H13C14N9O5 (P-1), (21-2) surface, from the bulk band edges | ML-HSE06 hybrid DFT | ionization potential: 6.68 eV